Estimates from a network trained on simulations for real and hypothetical materials (not calculations).

formula	symmetry	theory	result
RbNa$_4$NbO$_5$	P$\bar{1}$	ML-r2SCAN meta-GGA	effective mass of a hole (m*$_h$) 12.2 mₑ
CaMn2As2	I4/mmm	ML-r2SCAN meta-GGA	effective mass of a hole (m*$_h$) 0.81 mₑ
Cd4B6O12Te	I-43m	ML-r2SCAN meta-GGA	effective mass of a hole (m*$_h$) 6.9 mₑ
RbNbS6	Cc	ML-r²SCAN+rVV10	effective mass of a hole (m*$_h$) 4.8 mₑ
InB$_2$N$_3$	Cmc2$_1$	an ML model of a calculation of effective masses (r²SCAN on HSE06's structure, without spin-orbit coupling)	avg. m$_h$* 1.12 mₑ
Sr$_3$CaS$_4$	Cmmm	ML-r2SCAN meta-GGA	effective mass of a hole (m*$_h$) 0.90 mₑ
Ca$_2$ZnSbP	C2/m	ML-r²SCAN+rVV10	effective mass of a hole (m*$_h$) 0.268 mₑ
Cd$_2$Cl$_3$F	C2/m	ML-r²SCAN+rVV10	effective mass of a hole (m*$_h$) 2.82 mₑ
GaPO$_4$	I4$_1$/a	an ML model of a calculation of effective masses (r²SCAN on HSE06's structure, without spin-orbit coupling)	avg. m$_h$* 6.1 mₑ
K3RbMg2Sn2	Pm	ML-r2SCAN meta-GGA	effective mass of a hole (m*$_h$) 1.28 mₑ
La$_3$Y$_3$ScBiSe$_{12}$	Cc	ML-r²SCAN+rVV10	effective mass of a hole (m*$_h$) 0.92 mₑ
Zr$_2$ZnCu$_4$Bi$_2$O$_{12}$	R$\bar{3}$	ML-r2SCAN meta-GGA	effective mass of a hole (m*$_h$) 4.1 mₑ
C$_{12}$H$_{14}$CuN$_4$O$_5$	C2	ML-r²SCAN+rVV10	effective mass of a hole (m*$_h$) 17.9 mₑ
CoBO$_3$	R$\bar{3}$	ML-r²SCAN+U	effective mass of a hole (m*$_h$) 3.7 mₑ
Sr$_{12}$Al$_3$AsO$_{35}$	C222$_1$	ML-r2SCAN meta-GGA	effective mass of a hole (m*$_h$) 5.9 mₑ
PuIBr$_3$	Immm	ML-r²SCAN+rVV10	effective mass of a hole (m*$_h$) 2.26 mₑ
AlGaBr$_6$	R$\bar{3}$c	ML-r²SCAN, averaged at 300 K, over all directions	avg. m$_h$* 3.01 mₑ
RbGeF$_3$	Pna2$_1$	ML-r2SCAN meta-GGA	effective mass of a hole (m*$_h$) 2.79 mₑ
Bi$_2$CuCoO$_6$	P$\bar{1}$	ML-r²SCAN+U	effective mass of a hole (m*$_h$) 2.23 mₑ
CsKZn$_3$Se$_2$S$_2$	P$\bar{1}$	ML-r2SCAN meta-GGA	effective mass of a hole (m*$_h$) 1.19 mₑ
Li4PbPtO6	C2	ML-r2SCAN meta-GGA	effective mass of a hole (m*$_h$) 2.84 mₑ
Ti$_3$SiO$_6$	P$\bar{4}$2$_1$m	ML-r²SCAN+U	effective mass of a hole (m*$_h$) 7.5 mₑ
Bi2TeS5	Pmmn	ML-r²SCAN+rVV10	effective mass of a hole (m*$_h$) 0.70 mₑ
Ta$_2$Ni$_3$Mo$_4$O$_{18}$	Pm	ML-r²SCAN+U	effective mass of a hole (m*$_h$) 7.8 mₑ